Sr10Ca5W3Mo2O30 in I4/m by ML-r2SCAN => high-frequency dielectric constant ε_∞ (r2SCAN) 4.2
Al₂₇.₁Si₁₃.₉O₄₀.₁N₁₈.₉ glass by an ML model of a learned potential => density 2.9 g/cm^3
Rh₃WIn in No. 12 by ML-r2SCAN => B_0 228 GPa
Ni(001) on MgCO3(10−14) (calcite structure) by ML-r2SCAN+rVV10 (remark: this method failed a lab check) => work of separation 0.7 J/m2